Estimates for ideal, clean interfaces

| Compound | Method | Interfacial work of separation [J/m^2] |
|---|---|---|
| V3B2(110)/TaS2(0001) | surrogate r²SCAN+rVV10 | 3.19 |
| Ti(10-10)/La2BiO2(103) | surrogate r²SCAN+rVV10 | 2.31 |